According to ML-HSE06, Zn3MnCr8O16 [P-4m2] has a predicted Eg of 3.94 eV.
According to ML-HSE06, potassium dodecahydro-closo-dodecaborate [#14] has a predicted Eg of 6.83 eV.
At the ML-HSE06 level, Sr9Cu2Cd4O14 [C2/m] shows a predicted Eg of 2.87 eV.
According to ML-HSE06, CuNa2AsS4 [#82] has a predicted Eg of 2.39 eV.
According to ML-HSE06, K2TeF6 [#225] has a predicted Eg of 5.17 eV.
According to ML-HSE06, Y6Si3TeS2 [#12] has a predicted Eg of 0.00 eV.
At the ML-HSE06 level, germanium monosulfide [#186] shows a predicted Eg of 1.00 eV.
At the ML-GW (G₀W₀@r²SCAN) level, Ta2AsS10 [#18] shows a predicted Eg of 2.44 eV.
At the ML-HSE06 level, AgSr2O3 [#63] shows a predicted Eg of 2.25 eV.
According to ML-HSE06, SrSi2Se5 [#167] has a predicted Eg of 3.03 eV.
At the ML-HSE06 level, LiGeSbSe3 [P3m1] shows a predicted Eg of 1.03 eV.
According to ML-HSE06, ZrFeV2O6 [#10] has a predicted Eg of 1.95 eV.
At the ML-HSE06 level, BiZn2SbO6 [R3] shows a predicted Eg of 3.53 eV.
According to ML-HSE06, Sc8Mg48CuLi7O64 [#139] has a predicted Eg of 3.45 eV.
According to ML-HSE06, Ca2BrCl3 [#6] has a predicted Eg of 6.34 eV.
According to ML-HSE06, Sb2NiC4 [#12] has a predicted Eg of 0.00 eV.
At the ML-HSE06 level, InBi2O4Cl [#12] shows a predicted Eg of 3.31 eV.
According to ML-HSE06, Rb5BrCl4 [#12] has a predicted Eg of 5.85 eV.
According to ML-HSE06, Mg2AsN3 [#12] has a predicted Eg of 3.44 eV.
According to ML-HSE06, Mo6V9NbMg8O32 [#176] has a predicted Eg of 1.83 eV.
According to ML-HSE06, B4OF5 [#31] has a predicted Eg of 4.60 eV.
At the ML-HSE06 level, Sc2FeSnGe [P4/mmm] shows a predicted Eg of 0.00 eV.
At the ML-HSE06 level, Na5C4S2 [Cmcm] shows a predicted Eg of 0.00 eV.
According to ML-HSE06, Ti4NpSi2Te6Se4 [#166] has a predicted Eg of 0.10 eV.